Properties predicted by machine learning for possibly hypothetical materials (not simulated directly).

| Formula | Symmetry | Case | Functional | Remark | Result |
|---|---|---|---|---|---|
| rhombohedral CsRb8Br | R-3m | - | ML-r2SCAN meta-GGA | - | ΔEf -0.36 eV atom⁻¹ |
| InAs/In0.6875Al0.3125P, pseudomorphic on GaSb(001) | - | - | ML-HSE06+SOC | this method failed a lab check | conduction band offset ΔEc (positive if lower in InAs) 0.81 eV |
| Pb2P2Se6 | P21/c | - | ML-r2SCAN meta-GGA | - | r2SCAN-calculated ε_inf 9.1 |
| P-3m1 Ta2C(0001) on Pnma Ca2SiO4(010), fit 2 | - | - | ML-r2SCAN+rVV10 | this method failed a lab check | work of separation 1.36 J m-2 |
| amorphous S77Ca23 oxide | - | - | ML-r2SCAN+rVV10 | a learned potential made the glass | material density 2.93 g/cm3 |
| hexagonal titanium | P6_3/mmc | isolated Al impurity | ML-r2SCAN meta-GGA | - | solution enthalpy referenced to the pure solute element -1.01 eV |
| Ba0.5Ca0.5ZrO3/Ba0.5Sr0.5Zr0.75Sn0.25O3, pseudomorphic on BiScO3(001) | - | - | an ML model of a dielectric-dependent hybrid+SOC | this method failed a lab check | conduction band offset ΔEc (positive if lower in Ba0.5Ca0.5ZrO3) 0.40 eV |
| InAs0.3125P0.6875/In0.375Ga0.625As, pseudomorphic on GaAs(001) | - | - | ML-HSE06+SOC | this method failed a lab check | valence band offset ΔEv (positive if lower in In0.375Ga0.625As) -0.20 eV |
| amorphous Ga62Al21Sc17 oxide | - | - | an ML model of a learned potential | - | mass density ρm 3.98 g/cm3 |
| Nb | Im-3m | dilute Cu solute | ML-r2SCAN meta-GGA | - | solution enthalpy referenced to the pure solute element 0.46 eV |
| cubic Na4Ga3Ge3O12(AlH4) | P-43n | at 300 K | ML-r2SCAN meta-GGA | - | lattice thermal conductivity without isotope scattering 3.8 W/m-K |
| YScO3/NaNbO3 on KNbO3(001) | - | - | an ML model of a dielectric-dependent hybrid+SOC | this method failed a lab check | valence band offset ΔEv (positive if lower in NaNbO3) -0.14 eV |